crystal; space group; system; functional; remark; result
GaTi6N3(10-3) slab; P21/m; -; ML-r2SCAN; -; surface energy 1.85 J/m2
RbSb2; C2/m; Se at the Sb position (SeSb); ML-r2SCAN+rVV10 with HSE06 band edges; further charges may be stable; transition level above valence band (0/-1) 0.34 eV